Machine-learning estimates, not calculations

We ran surrogate r²SCAN+rVV10 on P-421c Pd4Se(110) on I4/mmm Gd2BiO2(001) and found that its work of separation is 3.34 J/m².